Surrogate-model predictions

* hexagonal WC(10-11)/TaN(10-10) (P-6m2): ML-predicted r2SCAN+rVV10 work of separation 3.5 J/m²
* P63/mmc AuSn(0001) on R-3m RbNdSe2(0001): ML-predicted r2SCAN+rVV10 (remark: this method failed a lab check: work of separation) work of separation 0.7 J/m²
* orthorhombic ThS₂(100)/hexagonal MoTe₂(0001): ML-predicted r2SCAN+rVV10 work of separation 0.3 J/m²
* orthorhombic YSi(111)/orthorhombic Co₂Si(101): ML-predicted r2SCAN+rVV10 work of separation 3.4 J/m²
* P63/mmc V2GaC(0001) on I-42d CuAlTe2(001): ML-predicted r2SCAN+rVV10 (remark: this method failed a lab check: work of separation) work of separation 2.6 J/m²
* trigonal Ti₆O(10-10)/cubic ScSe(100): ML-predicted r2SCAN+rVV10 work of separation 1.9 J/m²
* trigonal SiO₂(01-11)/rhombohedral RbLuO₂(10-14): ML-predicted r2SCAN+rVV10 work of separation 1 J/m²
* monoclinic Cu₂SnS₃(010)/tetragonal AlGaAs₂(100) [zincblende (110)]: ML-predicted r2SCAN+rVV10 work of separation 1.8 J/m²
* Os(0001) on TiAl-terminated Ti₃AlC(111) (antiperovskite type): ML-predicted r2SCAN+rVV10 (remark: this method has passed no lab check, and failed one on pairs that react) work of separation 5.8 J/m²
* Im-3m W(110) on Pm-3m Ti3InN(111): ML-predicted r2SCAN+rVV10 work of separation 5.2 J/m²
* C2/m ZnV2O6(10-1) on P42/ncm AuI(001): ML-predicted r2SCAN+rVV10 work of separation 0.2 J/m²
* monoclinic Pd₇Se₂(001)/hexagonal Nb₂GaC(0001): ML-predicted r2SCAN+rVV10 work of separation 4.2 J/m²
* tetragonal HfH₂(101)/orthorhombic Ag₃Sn(001): ML-predicted r2SCAN+rVV10 work of separation 1.7 J/m²
* rhombohedral Sb(0001)/cubic YAg(110): ML-predicted r2SCAN+rVV10 work of separation 1.4 J/m²
* Sc(0001) on Hf-terminated SrHfO₃(101) (orthorhombic perovskite type): ML-predicted r2SCAN+rVV10 (remark: this method failed a lab check: a work of adhesion's change between two substrates) work of separation 1.9 J/m²
* hexagonal Ti(0001)/hexagonal Ti₅Si₃(10-10): ML-predicted r2SCAN+rVV10 work of separation 4.4 J/m²